Learned estimates of DFT results (not simulated directly)

## Zn2GeSiP4 (R3)
ML-PBEsol results
predicted electronic band gap: 0.97 eV

## LiCa3Mg3Rh2 (P42/mnm)
ML-r2SCAN results
predicted electronic band gap: 0.00 eV

## TiIrO$_{4}$ (R$\bar{3}$m)
ML-r2SCAN results
predicted electronic band gap: 0.00 eV

## La$_{3}$NSn$_{2}$ (Pnma)
ML-r2SCAN results
predicted electronic band gap: 0.00 eV

## La$_{9}$Y$_{3}$Se$_{20}$ (P2/m)
ML-r2SCAN+rVV10 results
predicted electronic band gap: 0.09 eV

## SrO2 (C2/c)
ML-r2SCAN+rVV10 results
predicted electronic band gap: 3.73 eV

## YZrPt (I$\bar{4}$)
ML-r2SCAN results
predicted electronic band gap: 0.00 eV

## La2Sn2P5H (P21)
ML-r2SCAN results
predicted electronic band gap: 0.47 eV